Estimated by a model fitted to DFT

| crystal | method | remark | work of separation W$_{sep}$ [J/m2] |
|---|---|---|---|
| Pnma GdScO3(001) on Pnma GdGaO3(001) | ML-predicted r2SCAN+rVV10 | - | 2.6 |
| C2/m Ni3Sn4(100) on P6/mmm ScB2(10-11) | ML-predicted r2SCAN+rVV10 | - | 2.9 |
| TiSe(10$\bar{1}$0)/tetragonal YSi$_2$(103) junction | ML-predicted r2SCAN+rVV10 | - | 1.2 |
| NiF$_2$(101)/SnSe(100) [Pnma] junction | ML-predicted r2SCAN+rVV10 | - | 0.4 |
| P-6m2 LiPd(10-11) on F-43m SiGe(110) | ML-predicted r2SCAN+rVV10 | this method failed a lab check: work of separation | 2.4 |
| Zr$_3$AlN(001)/PbCl$_2$(001) junction | ML-predicted r2SCAN+rVV10 | this method failed a lab check: work of separation | 1.6 |
| Re(0001)/NdB$_6$(111) junction | ML-predicted r2SCAN+rVV10 | - | 3.3 |
| MoSi$_2$(110)/YMg(110) junction | ML-predicted r2SCAN+rVV10 | - | 2.8 |
| TaB$_2$(0001)/LaZn(100) junction | ML-predicted r2SCAN+rVV10 | - | 3.7 |
| SrSn(010)/Sr$_4$P$_2$O(101) junction | ML-predicted r2SCAN+rVV10 | this method failed a lab check: work of separation | 0.8 |
| V$_3$Sn(100)/SiC$_2$N$_4$(100) junction | ML-predicted r2SCAN+rVV10 | this method failed a lab check: work of separation | 2.2 |
| MgAu(110)/ZrGe$_2$(010) junction | ML-predicted r2SCAN+rVV10 | - | 2 |